Learned estimates of DFT results for real and hypothetical materials (not calculations)

At the ML-r2SCAN level, a-Nb20.4Ti4.5Hf3.9Zr1.2O70.1 (remark: a learned potential made the glass) shows a static dielectric constant of 23.4.